A fitted model's guesses for known or invented materials (not simulated directly)

When the HfC (001)/Pd (111) interface is calculated with ML-r2SCAN+rVV10 (remark: this method failed a lab check), the W_sep is 3.27 J/m^2. When AmP (Fm-3m) is calculated with ML-r2SCAN, the Drude plasma energy ħΩ_p is 3.17 eV. When Sr2TiCoW3O14 (P-1) (at 300 K) is calculated with ML-r2SCAN, the κ_L (isotopically pure) is 2.17 W/mK. We ran ML-r2SCAN on the La-Sc-Ga-Co compound La4Sc8Ga48Co9 (No. 160) and found that its modulus of elasticity in shear is 65 GPa. When an amorphous SiO2/HfO2 gate stack with 50% Ce–50% U oxide dipole layer is calculated with ML-r2SCAN (remark: a learned potential made the glass; this method failed a lab check; the HfO2 is largely crystalline), the threshold voltage shift is -0.389 V. We ran ML-HSE06 on BaCaAuBi (F-43m) and found that its estimated VBM–CBM gap is 0.61 eV. We ran ML-HSE06, on the structure from r2SCAN on SrVSbO6 (P-31c) and found that its ion-clamped dielectric constant from the HSE06 hybrid functional is 4.03. We ran ML-r2SCAN on Ca2AlGe (calcium aluminum germanide) (No. 38) and found that its formation energy from the elements is -0.57 eV per atom. We ran an ML model of a learned potential on amorphous Si73Ti19Sc8 oxide and found that its mass density is 2.44 g/cm3. We ran ML-HSE06 on C13H18FNO (P21) and found that its estimated VBM–CBM gap is 5.24 eV. We ran ML-r2SCAN on amorphous GeTeSe (atomic ratio Ge:Te:Se = 57:19:24) (remark: a learned potential made the glass) and found that its dielectric constant κ (static) is 25.5. When the GaP (001)–TaNi3 interface is calculated with ML-r2SCAN with HSE06 band edges (remark: this method failed a lab check), the electron barrier height is 1.20 eV. We ran ML-r2SCAN with HSE06's shift on amorphous GeAsSe (atomic ratio Ge:As:Se = 7:21:72) (remark: a learned potential made the glass; this method failed a lab check) and found that its estimated E_Tauc is 1.63 eV. We ran ML-r2SCAN on HfTi2O6 (hafnium titanium oxide) (No. 162) and found that its K_0 is 226 GPa. When a (1 0 0) slab of Zr2W3Ge4 (zirconium tungsten germanide) (No. 14) is calculated with ML-r2SCAN, the surface energy is 1.39 J/m^2. When Ba16Lu8Ta7NbO48 (No. 225) is calculated with ML-PBE0, the formation energy from the elements is -3.27 eV per atom.